formula, space group, method, remark, ω_max(Γ) [cm^-1]
ZnVBrF6, "C2, No. 5", ML-r2SCAN+U, without LO-TO splitting, 669
KRb3Na2Te3, "P-1, No. 2", ML-r2SCAN, without LO-TO splitting, 174